Machine-learning estimates, not calculations

| Crystal | Method | Remark | Result |
|---|---|---|---|
| SrHg(100)/Zr<sub>3</sub>Te(110) | estimated r2SCAN+rVV10 | - | work of interfacial separation 2.5 J/m2 |
| interface between Sc(0001) and Si-terminated V<sub>3</sub>Si(111) | estimated r2SCAN+rVV10 | this method has passed no lab check, and failed one on pairs that react | work of separation (WoS) 3.57 J/m2 |